Estimated by a model fitted to DFT

Within ML-predicted r2SCAN, migration of the tungsten interstitial in β-gallia (q = +4) is found to have a migration barrier of 1.46 eV.
S migration by the interstitial mechanism in AlAs (space group F-43m) (zinc-blende, charge +2) was studied in ML-estimated HSE06, where its migration barrier equals 1.35 eV.
Diffusion of the Ni_Si-V_Si complex in 4H-carborundum (q = 0) was studied in ML-estimated r2SCAN, where its migration barrier equals 4.29 eV.
Diffusion of the W_Si-V_Si complex in C54 titanium disilicide was studied in ML-estimated r2SCAN, where its migration barrier equals 1.71 eV.
Within ML-r2SCAN, diffusion of the P_In-V_In complex in bixbyite indium sesquioxide (q = -1) is found to have a migration barrier of 2.62 eV.
Within ML-predicted r2SCAN, migration of the germanium interstitial in orthorhombic yttrium(III) fluoride (q = +4) is found to have a migration barrier of 1.94 eV.
Within estimated r2SCAN, migration of the iron interstitial in anatase titanium(IV) oxide (q = +2) is found to have a migration barrier of 0.8 eV.
Within estimated r2SCAN, migration of the bromine interstitial in rhombohedral lanthanum aluminum oxide (q = +1) is found to have a migration barrier of 1.53 eV.
Within estimated r2SCAN, migration of the chromium interstitial in zinc-blende cadmium(II) telluride (q = +1) is found to have a migration barrier of 0.5 eV.
Co migration by the interstitial mechanism in BN (space group P63/mmc) (hexagonal, charge +2) was studied in ML-predicted r2SCAN, where its migration barrier equals 0.43 eV.
Te migration by the vacancy mechanism in LiTaO3 (space group R3c) (rhombohedral, on O's site, paired with a vacancy of O, charge 0) was studied in estimated r2SCAN, where its migration barrier equals 3.69 eV.
Within ML-estimated HSE06, migration of the selenium interstitial in zinc-blende gallium(III) antimonide (q = 0) is found to have a migration barrier of 0.95 eV.
Within ML-HSE06, migration of the tin interstitial in orthorhombic disilicon dinitride oxide (q = +2) is found to have a migration barrier of 0.91 eV.
Within ML-estimated HSE06, migration of the bismuth interstitial in α-quartz germanium oxide (q = -1) is found to have a migration barrier of 0.96 eV.
Diffusion of the Cu_Al-V_Al complex in corundum aluminium oxide (q = -5) was studied in ML-r2SCAN, where its migration barrier equals 2.24 eV.
Within estimated r2SCAN, In migration by the interstitial mechanism in HfO2 (space group P21/c) (monoclinic, charge +3) is found to have a migration barrier of 2.35 eV.